Estimates for ideal, clean interfaces

formula & method & remark & result \\
\hline
Na$_{2}$S(111) deposited on GeSe(100) & estimated r2SCAN+rVV10 & - & work of interfacial separation 0.32 J/m2 \\
P63/mmc Hf(10-10) on Fm-3m CaS(100) & estimated r2SCAN+rVV10 & this method failed a lab check: work of separation & work of interfacial separation 1.2 J/m2 \\
Pmc21 AlGaN2(010) [wurtzite (10-10)] on R-3c IrF3(10-11) & estimated r2SCAN+rVV10 & - & work of interfacial separation 1.81 J/m2 \\
VRh$_{3}$(100) deposited on Ta$_{3}$AlC$_{2}$(0001) & estimated r2SCAN+rVV10 & - & work of interfacial separation 6.04 J/m2 \\
KBr(100) deposited on CdP$_{2}$(100) & estimated r2SCAN+rVV10 & - & work of interfacial separation 0.32 J/m2 \\
BAs(110) deposited on CrSBr(001) & estimated r2SCAN+rVV10 & - & work of interfacial separation 0.32 J/m2 \\
YP(100) deposited on Zr$_{5}$Ge$_{3}$(10-10) & estimated r2SCAN+rVV10 & - & work of interfacial separation 2.34 J/m2 \\
hexagonal CdS(10-10) deposited on Cs$_{2}$Se$_{3}$(110) & estimated r2SCAN+rVV10 & - & work of interfacial separation 0.47 J/m2 \\
TiRe(100) deposited on NdBO$_{3}$(101) & estimated r2SCAN+rVV10 & this method failed a lab check: work of separation & work of interfacial separation 1.49 J/m2 \\
body-centered cubic W(110) deposited on ZrS$_{2}$(0001) & estimated r2SCAN+rVV10 & this method failed a lab check: work of separation & work of interfacial separation 1.81 J/m2 \\
YCo$_{5}$(0001) deposited on Rb$_{2}$Se(111) & estimated r2SCAN+rVV10 & this method failed a lab check: work of separation & work of interfacial separation 0.74 J/m2 \\
K(110)/NaCl(110) & estimated r2SCAN+rVV10 & this method failed a lab check: a work of adhesion's change between two substrates & work of separation (WoS) 0.36 J/m2 \\
Ti$_{2}$O(01-11) deposited on Ir$_{2}$P(110) & estimated r2SCAN+rVV10 & - & work of interfacial separation 4.18 J/m2 \\
Rb$_{2}$Se(110) deposited on AlInP$_{2}$(100) [zincblende (110)] & estimated r2SCAN+rVV10 & - & work of interfacial separation 0.78 J/m2 \\
BaF$_{2}$(110) deposited on cubic CdS(100) & estimated r2SCAN+rVV10 & - & work of interfacial separation 0.62 J/m2 \\
tetragonal GeO$_{2}$(101) deposited on InPO$_{4}$(010) & estimated r2SCAN+rVV10 & - & work of interfacial separation 0.61 J/m2 \\